ML estimates for real and hypothetical materials (not first-principles results)

We ran ML-r²SCAN on Cu₄La₂MgSn₃ (No. 115) and found that its ρλ along the most favorable axis is 17.1 ×10⁻¹⁶ Ω m².